- amorphous Sb79Sr21 oxynitride with 17% N: an ML model of a learned potential density ρ 4.9 g/cc
- amorphous Si31Ga13S56: an ML model of a learned potential density ρ 2.2 g/cc
- non-crystalline (SiO2)0.765(La2O3)0.13(Al2O3)0.105: an ML model of a learned potential density ρ 3.2 g/cc
- non-crystalline Si0.67Ti0.33O1.45N0.36: an ML model of a learned potential density ρ 2.9 g/cc